Surrogate-model predictions

* monoclinic NdS2(100) covered by orthorhombic LaScO3(001): ML-estimated r2SCAN+rVV10 work of interfacial separation 1.2 J m-2
* I4/mcm CuAl2(110) on P-3m1 ZrSe2(0001): ML-estimated r2SCAN+rVV10 (remark: this method failed a lab check: work of separation) work of interfacial separation 0.6 J m-2
* Pm-3m ZrRh3(110) on Pn-3m Ag2O(110): ML-estimated r2SCAN+rVV10 (remark: this method failed a lab check: work of separation) work of interfacial separation 4.3 J m-2
* rhombohedral PtTe(0001) covered by full-Heusler Co2FeAl(100): ML-estimated r2SCAN+rVV10 work of interfacial separation 2.2 J m-2
* AlN(11−20) (wurtzite structure)–Na(110) interface: ML-estimated r2SCAN+rVV10 (remark: this method failed its lab check) work of separation (WoS) 0.8 J m-2
* R-3c Ga2O3(01-12) on P63/mmc BaAgSb(10-10): ML-estimated r2SCAN+rVV10 work of interfacial separation 0.9 J m-2
* rhombohedral IrF3(10-14) covered by tetragonal MoSi2(001): ML-estimated r2SCAN+rVV10 (remark: this method failed a lab check: work of separation) work of interfacial separation 3.3 J m-2
* zircon-type YVO4(100) covered by rhombohedral RbNdS2(0001): ML-estimated r2SCAN+rVV10 work of interfacial separation 0.3 J m-2
* B2 HoHg(110) covered by tetragonal ZrH2(112): ML-estimated r2SCAN+rVV10 work of interfacial separation 2.1 J m-2
* tetragonal Sn(101) covered by CrB-type TaB(111): ML-estimated r2SCAN+rVV10 work of interfacial separation 2.4 J m-2
* Fm-3m Cu(110) on Pnma SrCaSn(100): ML-estimated r2SCAN+rVV10 (remark: this method failed a lab check: work of separation) work of interfacial separation 1.7 J m-2
* orthorhombic KO(111) covered by hexagonal SrPd5(0001): ML-estimated r2SCAN+rVV10 (remark: this method failed a lab check: work of separation) work of interfacial separation 0.7 J m-2
* P42/nmc Nb4O5(100) on Fd-3m ZrW2(110): ML-estimated r2SCAN+rVV10 work of interfacial separation 4 J m-2
* P21/m ZrTe3(001) on P63/mcm Zr5Si3(10-10): ML-estimated r2SCAN+rVV10 work of interfacial separation 2.1 J m-2
* cubic Laves phase YRh2(111) covered by rhombohedral Ti2O3(0001): ML-estimated r2SCAN+rVV10 work of interfacial separation 2.7 J m-2
* Fm-3m PtSn2(111) on F-43m ZnSe(111)A: ML-estimated r2SCAN+rVV10 (remark: this method failed a lab check: work of separation) work of interfacial separation 0.9 J m-2
* Pnma ZrGe(110) on Pna21 CdP2(100): ML-estimated r2SCAN+rVV10 (remark: this method failed a lab check: work of separation) work of interfacial separation 1.3 J m-2
* tetragonal TiH2(101) covered by hexagonal MnAs(10-11): ML-estimated r2SCAN+rVV10 work of interfacial separation 1.8 J m-2
* hexagonal Ti2GaC(0001) covered by full-Heusler Co2MnAl(111): ML-estimated r2SCAN+rVV10 work of interfacial separation 4.8 J m-2
* tetragonal MnIr(112) covered by B2 ThTe(110): ML-estimated r2SCAN+rVV10 work of interfacial separation 3.6 J m-2
* tetragonal Mo5Si3(100) covered by tetragonal Nb5Se4(100): ML-estimated r2SCAN+rVV10 work of interfacial separation 1.8 J m-2
* hexagonal Nb3S4(10-10) covered by cubic LaH2(110): ML-estimated r2SCAN+rVV10 work of interfacial separation 1.6 J m-2
* Pbam Y4C5(110) on Pnma IrGe(001): ML-estimated r2SCAN+rVV10 work of interfacial separation 2.2 J m-2
* hexagonal Sc2O2S(0001) covered by tetragonal Mo2N(001): ML-estimated r2SCAN+rVV10 (remark: this method failed a lab check: work of separation) work of interfacial separation 1.9 J m-2